Approximate values from a learned model for possibly hypothetical materials (not calculations).

With ML-DFT (r2SCAN), we obtain for the (103) tetragonal Ga2BeS4 surface (space group No. 121) an OOH adsorption energy using the regularized-restored SCAN (r²SCAN) functional of 3.8 eV.
With ML-hybrid DFT (HSE06), we obtain for monoclinic BiAgO2 (space group No. 14) an ion-clamped dielectric constant of 5.6.
With an ML model of the study of a defect (r²SCAN+rVV10, against HSE06's band edges), we obtain for interstitial B in Sn(CO3)2 (space group R-3) (remark: further charges may be stable) a ΔE_f of the defect at midgap under optimal growth conditions for its formation of 2.7 eV.
Calculations on monolayer MoS2 on AuAl2(111) with ML-r²SCAN+rVV10 yield an unrelaxed work of adhesion of 0.7 J/m².